According to ML-r2SCAN+U, Mn$_2$VF$_6$ (space group P4$_2$/mnm) (at 300 K) has an isotopically pure lattice thermal conductivity of 7.0 W/(m K).
According to ML-DFT-r2SCAN, K$_2$Zr$_3$OF$_{12}$ (space group R$\bar{3}$m) (at 300 K) has an isotopically pure lattice thermal conductivity of 1.55 W/(m K).
At the ML-r2SCAN+rVV10 level, Na3TlCdS6 (space group Cc) (temperature: 300) shows a mean lattice thermal conductivity with one isotope of each element at 300 K by the Boltzmann equation in r2SCAN of 0.57 W/(m K).
According to ML-r2SCAN+rVV10, GeRuSe (space group Pmn21) (temperature: 300) has a mean lattice thermal conductivity with one isotope of each element at 300 K by the Boltzmann equation in r2SCAN of 21.1 W/(m K).
According to ML-DFT-r2SCAN, TiSi$_7$C$_8$ (space group F$\bar{4}$3m) (at 300 K) has an isotopically pure lattice thermal conductivity of 198 W/(m K).
According to ML-DFT-r2SCAN, Rb6Ba9ZnAg3Bi3O22 (space group P21/c) (at 300 K) has an isotopically pure lattice thermal conductivity of 1.05 W/(m K).
According to ML-r2SCAN+U, BiMnO(NbO$_4$) (space group P$\bar{1}$) (at 300 K) has an isotopically pure lattice thermal conductivity of 2.65 W/(m K).
According to ML-DFT-r2SCAN, Sc$_6$WO$_{12}$ (space group R$\bar{3}$) has a mean lattice thermal conductivity with one isotope of each element at 300 K by the Boltzmann equation in r2SCAN of 5.6 W/(m K).
According to ML-r2SCAN+rVV10, Hf$_6$GaSiAg$_3$N$_4$O$_{11}$ (space group P$\bar{1}$) has a mean lattice thermal conductivity with one isotope of each element at 300 K by the Boltzmann equation in r2SCAN of 2.86 W/(m K).
According to ML-r2SCAN+rVV10, Ca$_4$PrTmNb$_2$O$_{12}$ (space group C2/c) (temperature: 300) has a mean lattice thermal conductivity with one isotope of each element at 300 K by the Boltzmann equation in r2SCAN of 2.10 W/(m K).
At the ML-r2SCAN+D4 level, Na$_2$CrVSe$_4$ (space group Pccm) shows a mean lattice thermal conductivity with one isotope of each element at 300 K by the Boltzmann equation in r2SCAN of 2.42 W/(m K).
At the ML-DFT-r2SCAN level, BaMn$_2$N$_2$ (space group C2/c) (at 300 K) shows an isotopically pure lattice thermal conductivity of 5.0 W/(m K).
At the ML-r2SCAN+rVV10 level, rhombohedral Zn6In2GaPS9 (space group R3m) shows a mean lattice thermal conductivity with one isotope of each element at 300 K by the Boltzmann equation in r2SCAN of 12.6 W/(m K).
According to ML-DFT-r2SCAN, SrLuCuSeS$_2$ (space group Cmcm) (at 300 K) has an isotopically pure lattice thermal conductivity of 2.54 W/(m K).
According to ML-DFT-r2SCAN, Y$_9$Sc$_2$Ga$_3$Se$_{21}$ (space group R3) (temperature: 300) has a mean lattice thermal conductivity with one isotope of each element at 300 K by the Boltzmann equation in r2SCAN of 0.81 W/(m K).
At the ML-r2SCAN+rVV10 level, SrPbSiS$_4$ (space group P1) (at 300 K) shows an isotopically pure lattice thermal conductivity of 0.72 W/(m K).